Estimates for ideal, clean interfaces

orthorhombic BaCl₂(001) with a hcp Er(0001) overlayer by ML-r2SCAN+rVV10 (remark: this method failed a lab check: work of separation) -> interface separation energy 0.71 J m-2
trigonal ZrSe₂(0001) with a cubic TaC(100) overlayer by ML-r2SCAN+rVV10 (remark: this method failed a lab check: work of separation) -> interface separation energy 0.92 J m-2
orthorhombic BaMgF₄(010) with a WC-type MoP(10-11) overlayer by ML-r2SCAN+rVV10 (remark: this method failed a lab check: work of separation) -> interface separation energy 0.81 J m-2
P-62m TaN(10-11) on I41md NbAs(103) by ML-r2SCAN+rVV10 -> interface separation energy 2.09 J m-2